Machine-learning estimates, not calculations

Formula & Space group & System & Theory & Remark & Result \\
\hline
alpha-Al2O3 & R-3c & complex of substitutional S on the O site and substitutional Si on the Al site at nearest-neighbour separation & estimated HSE06 & shallow levels aren't counted & transition level above valence band (-2/-3) 7.75 eV \\
baddeleyite-type HfO2 & - & nearest-neighbor pair of Te in place of one O atom and Sn at a Hf site & surrogate HSE06 & shallow levels aren't counted & E_C − ε(+8/+6) 5.44 eV \\
wurtzite AlN & P63mc & nearest-neighbour pair of the K-on-Al substitution and O at a site normally held by N & ML-predicted HSE06 & shallow levels aren't counted & E_C − ε(0/-1) 4.17 eV \\
wurtzite GaN & P63mc & Sr_Ga substitutional defect and interstitial Ga on neighbouring sites & ML-estimated HSE06 & - & binding energy of the pair in charge state +2 2.83 eV \\
ZrO2 & - & interstitial Zn, q = +2, tetragonal & ML-r2SCAN & - & migration energy 1.71 eV \\
beta-Ga2O3 & - & nearest-neighbor pair of Ca on the Ga site and a B_Ga substitution & surrogate HSE06 & - & charge-conserving binding energy for B_Ga(0) + Ca_Ga(-1) → B_Ga–Ca_Ga(-1) 0.42 eV \\
4H-SiC & - & N atom at an interstitial site [+1] & estimated r2SCAN & - & energy barrier for diffusion (excluding formation) 2.36 eV \\
anatase TiO2 & - & La_Ti-Be_i complex & ML-estimated HSE06 & - & binding energy (positive if they attract) (between neutral defects) 2.78 eV \\
zinc-blende GaAs & F-43m & C_As-W_Ga complex & surrogate HSE06 & - & binding energy (attraction positive) for C_As(-1) + W_Ga(+1) → C_As–W_Ga(0) 0.43 eV \\
fluorite CaF2 & - & substitutional As on the F site in the first coordination shell of a vacancy left by a missing Ca atom & surrogate HSE06 & - & binding energy (positive if they attract) (As_F(-1) + v_Ca(-2) → As_F–v_Ca(-3)) -0.02 eV \\
ZnS & F-43m & vanadium migration by the interstitial mechanism, zinc-blende, charge 0 & estimated r²SCAN & - & migration barrier 0.99 eV \\
Si & Fd-3m & Se hopping via vacancies, diamond-cubic, on Si's site, paired with a vacancy of Si, charge -1 & surrogate r2SCAN & - & migration barrier 1.73 eV \\
low quartz (SiO2) & - & S_O-Te_O complex & surrogate HSE06 & shallow levels aren't counted & ε(+2/+1) above the valence band maximum 1.78 eV \\
diamond-cubic Ge & Fd-3m & extra, interstitial Cr atom beside S on the Ge site & ML-estimated HSE06 & - & binding energy (positive if they attract) (S_Ge(0) + Cr_i(0) → S_Ge–Cr_i(0)) 1.39 eV \\
CuAu-I ordered InGaAs2 & P-4m2 & Ta_In-H_i pair, an ordered alloy & surrogate HSE06 & - & binding energy for all-neutral constituents 0.36 eV \\
crystalline InGaZnO4, with Ga and Zn ordered in rows & - & Ca_Zn-Si_O complex & surrogate HSE06 & - & reaction energy gain for Ca_Zn(0) + Si_O(+1) → Ca_Zn–Si_O(+1) 0.38 eV \\
bixbyite Y2O3 & - & substitutional La on the Y site directly beside substitutional Ge on the Y site & ML-predicted HSE06 & - & fixed-charge binding energy (q = -3) 0.24 eV \\
wurtzite ZnO & P63mc & nearest-neighbor pair of an extra, interstitial Zn atom and a Be_i interstitial & estimated HSE06 & - & stabilization energy of the pair in Be_i(+2) + Zn_i(+2) + 2 e⁻ → Be_i–Zn_i(+2) -0.55 eV \\
bixbyite In2O3 & Ia-3 & Si-on-O substitution adjacent to the Sn_In substitutional defect & ML-HSE06 & shallow levels aren't counted & transition level above valence band (+5/+3) 1.58 eV \\
rutile SnO2 & P42/mnm & La on Sn's site next to Mg on Sn's site & estimated HSE06 & - & binding energy of the pair in charge state 0 1.61 eV \\